Machine-learning estimates, not calculations

AgMg(110) on top of In₂O₃(0001) (corundum type) was studied in ML-estimated r2SCAN+rVV10 (remark: this method failed a lab check: a work of adhesion's change between two substrates), where its work of separation W_sep equals 2.42 J m-2.

Within ML-estimated r2SCAN+rVV10, Fm-3m TaN(100) on P4/nmm AcOBr(001) (remark: this method failed a lab check: work of separation) is found to have a work of separation W_sep of 0.5 J m-2.

Within ML-estimated r2SCAN+rVV10, PtGe(001) grown on K₃OI(100) (remark: this method failed a lab check: work of separation) is found to have a work of separation W_sep of 1.63 J m-2.

Within ML-estimated r2SCAN+rVV10, Y₂C(0001) grown on YIr₂(110) is found to have a work of separation W_sep of 3.3 J m-2.